amorphous S58Sr39Ti3 oxynitride with 14% N by ML-DFT (r2SCAN) (remark: a learned potential made the glass) -> formation energy E_f -2.4 eV/atom
amorphous As91Ti9 oxide by ML-DFT (r2SCAN) (remark: a learned potential made the glass) -> formation energy E_f -1.9 eV/atom